Estimates for ideal, clean interfaces

formula	functional	remark	work of interfacial separation [J m⁻²]
Cu(100) (Fm-3m) grown on Zn<sub>3</sub>P<sub>2</sub>(001) (P4<sub>2</sub>/nmc)	ML-predicted r²SCAN+rVV10	this method failed a lab check: work of separation	1.74